Calculated results with some random noise added

Compound, Symmetry, Case, Functional, Remark, Result
HfZrO4, Pc, "tungsten replacing a hafnium atom beside lanthanum replacing a zirconium atom, an ordered alloy", approximate HSE06, some electrons of La_Zr–W_Hf(-5) may be the host's own; La_Zr–W_Hf(-5) may not be converged; La_Zr–W_Hf(-7) may not be converged; some electrons of La_Zr–W_Hf(-7) may be the host's own; the host may rearrange around La_Zr–W_Hf(-7), E_C − ε(-5/-7) -0.13 eV
Ge-I, -, vacancy on the Ge site next to a H atom at an interstitial site, approximate HSE06, at or just beyond a band edge in HSE06, transition level below conduction band (+1/0) 0.69 eV
β-Ga2O3, -, first-neighbour pair formed by the O monovacancy and Ca occupying one Ga site, approximate HSE06, -, transition level below conduction band (+2/+1) 4.16 eV
quartz-type GeO2, -, complex of substitutional P on the Ge sublattice and an O vacancy, approximate HSE06, P_Ge–v_O(0) is lower with its parts further apart, transition level below conduction band (0/-1) 0.85 eV
4H-SiC, -, complex of the H_i defect and an extra O atom between lattice sites at nearest-neighbour separation, approximate HSE06, at or just beyond a band edge in HSE06, E_C − ε(-1/-3) 0.21 eV
rock-salt MgO, -, missing O atom beside a Li_Mg substitution, approximate HSE06, -, depth of the 0/-1 level below the CBM 2.23 eV
zinc-blende SiGe, -, "vacant Si site beside a C atom occupying a Si site, an ordered alloy", approximate HSE06, C_Si–v_Si(0) can rearrange into a lower defect; C_Si–v_Si can rearrange into a lower defect, distance of the +1/0 level below the conduction band 0.81 eV
hafnon (HfSiO4), -, P-on-Si substitution with the Si-on-Hf substitution as its nearest neighbour, approximate HSE06, P_Si–Si_Hf(-4) may not be converged; P_Si–Si_Hf(-5) can rearrange into a lower defect; P_Si–Si_Hf(-5) may not be converged; the host may rearrange around P_Si–Si_Hf(-4), E_C − ε(-4/-5) 0.79 eV
wurtzite AlN, P63mc, Zr_Al substitutional defect as a nearest neighbour of Ti on the Al sublattice, approximate HSE06, -, charge transition level (+2/+1) below the conduction band minimum 2.96 eV
quartz (SiO2), P3221, Na at an interstitial site immediately neighbouring one Al atom in place of a host Si atom, approximate HSE06, -, charge transition level (+1/0) below the conduction band minimum 7.18 eV
Cu2O, Pn-3m, vacancy of O next to interstitial H, approximate HSE06, the atom fills the vacancy, +1/-1 transition level relative to the CBM (downward) 0.36 eV
rhombohedral perovskite LaAlO3, -, Hf on Al's site next to a vacancy of O, approximate HSE06, -, transition level below conduction band (+3/+2) 2.88 eV
2H-MoS2, -, N_S-V_S pair, approximate HSE06, -, charge transition level (+1/0) below the conduction band minimum 1.38 eV
cubic Sc2O3, -, Si replacing a Sc atom beside a Si atom occupying a Sc site, approximate HSE06, -, +3/+2 level below the conduction band minimum 5.01 eV
cubic BN, -, B vacancy, approximate HSE06, -, +1/0 thermodynamic level below the CBM 5.54 eV
InGaZnO4, P2/m, "nearest-neighbour configuration of a vacancy on the Ga sublattice and the Sn-on-In substitution, an ordered alloy", approximate HSE06, Sn_In–v_Ga(+2) can rearrange into a lower defect; the host may rearrange around Sn_In–v_Ga(+2); the host may rearrange around Sn_In–v_Ga(+1), transition level below conduction band (+2/+1) 2.75 eV